The ML-estimated elastic stiffness c_12 associated with Dy₆Te₀.₉₇W₀.₀₃O₁₂ is 110 GPa.

The ML-estimated elastic stiffness c_12 associated with Sn₃Rh₆Pd is 139 GPa.

The ML-estimated elastic stiffness c_12 associated with BaTiH2O4 is 48.6 GPa.

The ML-estimated elastic stiffness c_12 associated with K6SbRhS7 is 13.5 GPa.